Estimated by a model fitted to DFT

hexagonal Cd(10$\bar{1}$1) deposited on hexagonal AuSn(0001)
functional: ML-estimated r2SCAN+rVV10
work of separation: 2.02 J/m²

Im-3m Ra(100) on Pnma SrCO3(101)
functional: ML-estimated r2SCAN+rVV10
remark: this method failed a lab check: work of separation
work of separation: 0.6 J/m²

cubic ZnS(100) deposited on ε-GaSe(0001)
functional: ML-estimated r2SCAN+rVV10
work of separation: 0.24 J/m²

Ba(110) on MgF2(110) (rutile structure)
functional: ML-estimated r2SCAN+rVV10
remark: this method failed a lab check: a work of adhesion's change between two substrates
work of separation: 0.57 J/m²

Sc(0001) deposited on B-terminated ReB$_{2}$(0001)
functional: ML-estimated r2SCAN+rVV10
remark: this method has passed no lab check, and failed one on pairs that react
work of separation: 5.13 J/m²

cubic CuCl(100) deposited on tetragonal K$_{2}$HgO$_{2}$(001)
functional: ML-estimated r2SCAN+rVV10
work of separation: 0.53 J/m²

Pd(111) deposited on Zr-terminated SrZrO$_{3}$(010)
functional: ML-estimated r2SCAN+rVV10
remark: this method failed a lab check: a work of adhesion's change between two substrates
work of separation: 1.44 J/m²

tetragonal Ta$_{2}$Se(001) deposited on bcc Cr(100)
functional: ML-estimated r2SCAN+rVV10
work of separation: 1.22 J/m²

orthorhombic Nb$_{3}$B$_{4}$(001) deposited on cubic Li$_{3}$Sb(110)
functional: ML-estimated r2SCAN+rVV10
remark: this method failed a lab check: work of separation
work of separation: 1.82 J/m²

R-3m PdCoO2(01-12) on Fm-3m Pt(100)
functional: ML-estimated r2SCAN+rVV10
work of separation: 2.46 J/m²

cubic Laves phase PrPt$_{2}$(110) deposited on cubic SrHg(110)
functional: ML-estimated r2SCAN+rVV10
work of separation: 2.12 J/m²

cubic Mo$_{3}$Ge(100) deposited on orthorhombic V$_{3}$B$_{4}$(001)
functional: ML-estimated r2SCAN+rVV10
work of separation: 5.18 J/m²

β-YSF(0001) deposited on orthorhombic SrH$_{2}$(100)
functional: ML-estimated r2SCAN+rVV10
work of separation: 1.11 J/m²

Au(111) on NbN(110) (rock salt structure)
functional: ML-estimated r2SCAN+rVV10
remark: this method has passed no lab check, and failed one on pairs that react
work of separation: 2.66 J/m²

orthorhombic NiSi(001) deposited on cubic CaO(100)
functional: ML-estimated r2SCAN+rVV10
remark: this method failed a lab check: work of separation
work of separation: 1.47 J/m²

Ti(0001) on BeAl2O4(101) (olivine structure)
functional: ML-estimated r2SCAN+rVV10
remark: this method failed a lab check: a work of adhesion's change between two substrates
work of separation: 2.62 J/m²